Surrogate-model predictions

Fm-3m ThO2(110) on R-3m Ba2NF(10-14)
functional: ML-predicted r2SCAN+rVV10
interfacial work of separation: 1.33 J m⁻²

Ni(001)/ThO<sub>2</sub>(110) interface
functional: ML-predicted r2SCAN+rVV10
remark: this method failed a lab check: a work of adhesion's change between two substrates
interfacial work of separation: 1.46 J m⁻²

GeSb<sub>2</sub>Te<sub>4</sub>(0001) with a hexagonal MoTe<sub>2</sub>(0001) overlayer
functional: ML-predicted r2SCAN+rVV10
interfacial work of separation: 0.26 J m⁻²

CoAl(110)/Ti-terminated Ti<sub>3</sub>SiC<sub>2</sub>(0001) interface
functional: ML-predicted r2SCAN+rVV10
remark: this method has passed no lab check, and failed one on pairs that react
interfacial work of separation: 4.67 J m⁻²

Cd(0001)/C-terminated W<sub>2</sub>C(110) interface
functional: ML-predicted r2SCAN+rVV10
remark: this method has passed no lab check, and failed one on pairs that react
interfacial work of separation: 1.69 J m⁻²

Bi<sub>3</sub>Se<sub>4</sub>(0001) with a TiC(100) overlayer
functional: ML-predicted r2SCAN+rVV10
interfacial work of separation: 0.63 J m⁻²

PtSi(011) with an YP(100) overlayer
functional: ML-predicted r2SCAN+rVV10
interfacial work of separation: 1.38 J m⁻²

Zn(0001) with a CoSn<sub>2</sub>(110) overlayer
functional: ML-predicted r2SCAN+rVV10
interfacial work of separation: 1.62 J m⁻²